{"compound": "orthorhombic BaTiO3 (010) deposited on In4Se3 (010)", "method": "ML-r²SCAN+rVV10 with HSE06 band edges", "valence offset (film less substrate) [eV]": -2.90}
{"compound": "La3TaO7 (110) deposited on InGaAs2 (100) [zincblende (110)], fit 2", "method": "ML-r²SCAN+rVV10 with HSE06 band edges", "valence offset (film less substrate) [eV]": -2.29}
{"compound": "Fm-3m LiBr(100) on I-42m Cu2CdSnS4(001)", "method": "ML-r²SCAN+rVV10 with HSE06 band edges", "valence offset (film less substrate) [eV]": -1.96}
{"compound": "Si (111) deposited on CdCN2 (01-12)", "method": "ML-r²SCAN+rVV10 with HSE06 band edges", "valence offset (film less substrate) [eV]": 1.48}
{"compound": "MgSe (100) deposited on CuGaTe2 (110)", "method": "ML-r²SCAN+rVV10 with HSE06 band edges", "valence offset (film less substrate) [eV]": -1.31}
{"compound": "Fm-3m SnF3(100) on Pm-3m BaSnO3(110), fit 2", "method": "ML-r²SCAN+rVV10 with HSE06 band edges", "valence offset (film less substrate) [eV]": 0.23}
{"compound": "Cmcm CaPtO3(110) on F-43m SiC(110)", "method": "ML-r²SCAN+rVV10 with HSE06 band edges", "valence offset (film less substrate) [eV]": 0.15}
{"compound": "KH (100) deposited on Ge (110), fit 2", "method": "ML-r²SCAN+rVV10 with HSE06 band edges", "valence offset (film less substrate) [eV]": -1.18}
{"compound": "Ca3Ti2O7 (110) deposited on SrCaGe (001)", "method": "ML-r²SCAN+rVV10 with HSE06 band edges", "valence offset (film less substrate) [eV]": -3.80}
{"compound": "Ge (111) deposited on BaTi2O5 (10-1)", "method": "ML-r²SCAN+rVV10 with HSE06 band edges", "valence offset (film less substrate) [eV]": 3.09}
{"compound": "AgCu2PS4 (110) deposited on ZnSe (110)", "method": "ML-r²SCAN+rVV10 with HSE06 band edges", "valence offset (film less substrate) [eV]": 0.24}
{"compound": "KCl (110) deposited on Cu2GeSe3 (010), fit 2", "method": "ML-r²SCAN+rVV10 with HSE06 band edges", "valence offset (film less substrate) [eV]": -3.42}
{"compound": "P-3m1 MgCl2(0001) on Pnma Sr3SiO(010)", "method": "ML-r²SCAN+rVV10 with HSE06 band edges", "valence offset (film less substrate) [eV]": -6.48}
{"compound": "SrSe (100) deposited on InP (110)", "method": "ML-r²SCAN+rVV10 with HSE06 band edges", "valence offset (film less substrate) [eV]": -0.45}
{"compound": "SrMg2As2 (10-11) deposited on CaS (100)", "method": "ML-r²SCAN+rVV10 with HSE06 band edges", "valence offset (film less substrate) [eV]": 1.62}
{"compound": "KI (110) deposited on YScO3 (001)", "method": "ML-r²SCAN+rVV10 with HSE06 band edges", "valence offset (film less substrate) [eV]": -0.21}
{"compound": "CaS (100) deposited on TmBrO3 (11-20) (R3m)", "method": "ML-r²SCAN+rVV10 with HSE06 band edges", "remark": "4f levels left out", "valence offset (film less substrate) [eV]": 1.62}
{"compound": "Pnma MoO3(100) on P63/mmc CuAlO2(11-20)", "method": "ML-r²SCAN+rVV10 with HSE06 band edges", "valence offset (film less substrate) [eV]": -2.11}
{"compound": "NaCl (100) deposited on Ag2O3 (010), fit 2", "method": "ML-r²SCAN+rVV10 with HSE06 band edges", "valence offset (film less substrate) [eV]": -0.76}
{"compound": "rhombohedral LaAlO3 (10-14) deposited on SnO2 (101)", "method": "ML-r²SCAN+rVV10 with HSE06 band edges", "valence offset (film less substrate) [eV]": -0.14}
{"compound": "C2/c ZnSiO3(110) on P4mm BaTiO3(100)", "method": "ML-r²SCAN+rVV10 with HSE06 band edges", "valence offset (film less substrate) [eV]": -1.09}
{"compound": "Fm-3m RbF(100) on P63/mmc K3As(0001)", "method": "ML-r²SCAN+rVV10 with HSE06 band edges", "valence offset (film less substrate) [eV]": -5.75}
{"compound": "P-3m1 SnS2(0001) on Fd-3m Si(110)", "method": "ML-r²SCAN+rVV10 with HSE06 band edges", "valence offset (film less substrate) [eV]": -0.87}
{"compound": "HfS2 (0001) deposited on SnO2 (101), fit 3", "method": "ML-r²SCAN+rVV10 with HSE06 band edges", "valence offset (film less substrate) [eV]": 1.36}